To the reader: each result here is what a machine-learned model estimates the named functional would give, not a calculation or measurement. Some random noise has been added.

For a system consisting of a nearest-neighbor Ag(Si)–Ru(i) pair in zinc-blende SiGe (chemically ordered alloy), the estimated HSE06 pairing energy for neutral defects (isolated defects minus complex) is about 1.78 eV.
Estimated HSE06 puts the binding energy (positive if they attract) (between neutral defects) for the Co_i–Va_C complex in 3C-SiC (F-43m, cubic) at about 4.70 eV.
In this work, the solute segregation energy (energy with the dopant at its preferred interface site less that with it in the semiconductor) for an interstitial Co atom at the Si (110) face beneath a layer of Mo (remark: an idealized interface) at the estimated r2SCAN level is -2.3 eV.
Property: interfacial dopant segregation energy; system: the Se-on-Si substitution at the plane of contact between ZrIr₃ and Si (111) (remark: an idealized interface); estimated r2SCAN value: about -2.11 eV.
The estimated HSE06 functional places the complex binding energy (neutral defects, positive = bound) for the Al(Si)–Li(Ge) center in zinc-blende Si0.5Ge0.5 (#216, an ordered alloy) at about 1.20 eV.
In this work, the relaxed work of separation (impurity left on the energetically preferred surface) for a layer of Al (111) on a substrate of MgF₂ (110) with 8.8 N atoms per square nanometre sandwiched between them (remark: this method failed a lab check: a work of adhesion's change between two substrates) at the estimated r2SCAN+rVV10 level is 1.07 J/m^2.
Estimated r2SCAN+rVV10 relaxed separation work (lower of the values for leaving the impurity on the film or on the substrate) for a film of NiAl (110) on VC (001) with H at a coverage of 0.14 ML at the interface (remark: this method has passed no lab check, and failed one on pairs that react): 1.8 J/m^2.
The value we adopt for the estimated HSE06 binding energy (positive if they attract) (between neutral defects) of titanium in an interstitial position paired with aluminum in an interstitial position in diamond (C) is 5.28 eV.
The entry for TiC (110) coated with Re (0001), with a sheet density of 5.3e14 S atoms per cm² at the boundary (remark: not checked against measurements) records the estimated r2SCAN relaxed separation energy per unit area as 2.19 J/m^2.
In this work, the work of separation (relaxed, with the impurity staying on whichever surface gives the lower energy) for the Co (0001)-on-Ti-terminated PbTiO₃ (100) interface carrying 13.8 Al atoms per square nanometre (remark: not checked against measurements) at the estimated r2SCAN level is about 1.4 J/m^2.
